Estimated by a model fitted to DFT

When V3Ge (110) (Pm-3n) on ZnF2 (110) (P4_2/mnm) is calculated with surrogate r2SCAN+rVV10 (remark: this method failed a lab check: work of separation), the work of separation is 2 J/m².

We ran surrogate r2SCAN+rVV10 on ScRh3 (110) (Pm-3m) on MgAg (111) (Pm-3m) and found that its work of separation is 3.4 J/m².

When Pm-3m ScPd3(111) on Pm-3m LaB6(111) is calculated with surrogate r2SCAN+rVV10, the work of separation is 3.33 J/m².

When Sb2Te (0001) (P-3m1) on Rb2CaH4 (001) (I4/mmm) is calculated with surrogate r2SCAN+rVV10 (remark: this method failed a lab check: work of separation), the work of separation is 0.19 J/m².

We ran surrogate r2SCAN+rVV10 on Co2Si (100) (Pnma) on Cs2PtCl6 (100) (Fm-3m) (remark: this method failed a lab check: work of separation) and found that its work of separation is 0.64 J/m².

When MgAu (110) (Pm-3m) on LuNbO4 (110) (C2/c) is calculated with surrogate r2SCAN+rVV10 (remark: this method failed a lab check: work of separation), the work of separation is 1.39 J/m².

We ran surrogate r2SCAN+rVV10 on P6/mmm CoSn(10-10) on Fm-3m SrF2(111) (remark: this method failed a lab check: work of separation) and found that its work of separation is 0.52 J/m².

We ran surrogate r2SCAN+rVV10 on the TiSi2 (001) (C54 type)–V (110) interface (remark: this method has passed no lab check, and failed one on pairs that react) and found that its work of separation is 4.94 J/m².

We ran surrogate r2SCAN+rVV10 on Ba2Nb5O9 (001) (P4/mmm) on Ni3P (110) (I-4) and found that its work of separation is 1.58 J/m².

When LaOF (101) (P4/nmm) on GaAs (111)B (F-43m) is calculated with surrogate r2SCAN+rVV10, the work of separation is 0.88 J/m².

We ran surrogate r2SCAN+rVV10 on P4/mbm V3B2(201) on I-42d CaGeN2(001) (remark: this method failed a lab check: work of separation) and found that its work of separation is 3.15 J/m².

We ran surrogate r2SCAN+rVV10 on Nb (110) (Im-3m) on ScF3 (110) (Pm-3m) (remark: this method failed a lab check: work of separation) and found that its work of separation is 0.84 J/m².

We ran surrogate r2SCAN+rVV10 on Ir3Si (101) (I4/mcm) on Nd2O2S (0001) (P-3m1) (remark: this method failed a lab check: work of separation) and found that its work of separation is 1.64 J/m².

We ran surrogate r2SCAN+rVV10 on LuS (100) (Fm-3m) on CuAl (001) (C2/m) and found that its work of separation is 1.95 J/m².

When Au (111) (Fm-3m) on HfC (100) (Fm-3m) is calculated with surrogate r2SCAN+rVV10, the work of separation is 1.8 J/m².

We ran surrogate r2SCAN+rVV10 on the sinoite-structured Si2N2O (010)–Cu3Au (111) interface (remark: this method failed its lab check) and found that its work of separation is 1.59 J/m².